# A fitted model's guesses for known or invented materials (not calculations)

1. Ti3C2Cl2/single-layer SnSe2 junction: ML-r2SCAN+rVV10 unrelaxed work of separation W_sep 0.23 J m⁻²
2. hexagonal WC(10-11)/monoclinic SrGa4O7(110) interface: ML-r2SCAN+rVV10 with HSE06 band edges (remark: this method failed a lab check) n-SBH 0.44 eV
3. Co12 Pr1 Pt7 Zn1 [Pmmm]: ML-r²SCAN formation enthalpy -0.20 eV per atom
4. Ge31.6Mg7.9O39.3N21.2 glass: ML-HSE06 (remark: a learned potential made the glass) estimated band gap E_g including band-tail states 3.48 eV
5. Cu2 In3 Sn1 [P-4m2]: ML-r²SCAN formation enthalpy -0.03 eV per atom
6. YMnInO5 [P4/nmm]: ML-r2SCAN+U formation enthalpy -2.46 eV per atom
7. Te-Se-Ge glass (7 at.% Se and 6 at.% Ge, balance Te): ML-r2SCAN+D3 (remark: a learned potential made the glass) per-atom formation energy 0.10 eV per atom
8. Ge2 Hg1 Na2 S6 [Cc]: ML-HSE06 optical permittivity ε_opt 4.60
9. Ta3Mo on top of a-SiO2: ML-r²SCAN (remark: a learned potential made the glass) unrelaxed work of separation 2.41 J m⁻²
10. Mg2 Zn1 Zr1 [P21/c]: ML-r²SCAN resistivity ρ at 300 K 49 μΩ-cm
11. K3InFeP4 [Pnnm], (110) surface: ML-r2SCAN+rVV10 surface energy γ 0.43 J m⁻²
12. tetragonal BaO2(001)/rhombohedral UO2F2(0001) junction: ML-r2SCAN+rVV10 with HSE06 band edges VBO (film − the substrate) 2.66 eV